Within ML-r2SCAN with HSE06 band edges, InGaP2(001) contacted by CrP2 (remark: this method failed a lab check) is found to have an n-type SBH of 0.9 eV.
SiGe(110) contacted by CoSn2 was studied in ML-r2SCAN with HSE06 band edges (remark: this method failed a lab check), where its n-type SBH equals 0.8 eV.
Within ML-r2SCAN with HSE06 band edges, AlN(000-1) contacted by ReB2 (remark: this method failed a lab check) is found to have an n-type SBH of 2.3 eV.
6H-SiC(000-1) contacted by CuSe2 was studied in ML-r2SCAN with HSE06 band edges (remark: this method failed a lab check), where its n-type SBH equals 1.7 eV.
β-Ga2O3(010) contacted by TaN was studied in ML-r2SCAN with HSE06 band edges (remark: this method failed a lab check), where its n-type SBH equals 0.2 eV.
β-Ga2O3(100) contacted by MgCu2 was studied in ML-r2SCAN with HSE06 band edges (remark: this method failed a lab check), where its n-type SBH equals 0.2 eV.
6H-SiC(000-1) contacted by CaMg2 was studied in ML-r2SCAN with HSE06 band edges (remark: this method failed a lab check), where its n-type SBH equals 1.9 eV.
PtAl2 on c-BN(110) was studied in ML-r2SCAN with HSE06 band edges (remark: this method failed a lab check), where its n-type SBH equals 2.7 eV.